Approximate values from a learned model for real and hypothetical materials (not simulated directly):

Nb₂AlC/SiGe(110) stack | ML-r²SCAN with HSE06 band edges (remark: this method failed a lab check) | φBn: 0.48 eV
AuCu3 on InGaAs2(001) | ML-r²SCAN with HSE06 band edges (remark: this method failed a lab check) | φBn: 0.02 eV
LaPd₃/ZnO(0001) stack | ML-r²SCAN with HSE06 band edges (remark: this method failed a lab check) | φBn: -0.57 eV
Pt₃Te₄/AlN(0001) stack | ML-r²SCAN with HSE06 band edges (remark: this method failed a lab check) | φBn: 1.96 eV
PtSn/α-Ga₂O₃(0001) stack | ML-r²SCAN with HSE06 band edges (remark: this method failed a lab check) | φBn: 1.48 eV
Rh3Te2 on GaAs(001) | ML-r²SCAN with HSE06 band edges (remark: this method failed a lab check) | φBn: 0.82 eV
Zr₂Si/O-terminated diamond(100) stack | ML-r²SCAN with HSE06 band edges (remark: this method failed a lab check) | φBn: 3.13 eV
NbRh₃/Ge(110) stack | ML-r²SCAN with HSE06 band edges (remark: this method failed a lab check) | φBn: 0.58 eV